# Neural-network predictions for known or invented materials (not first-principles results)

We ran ML-DFT (r2SCAN) on ScHf$_{5}$Nb$_{5}$ intermetallic (C2/m) and found that its formation energy with spin-orbit coupling is 0.07 eV/atom.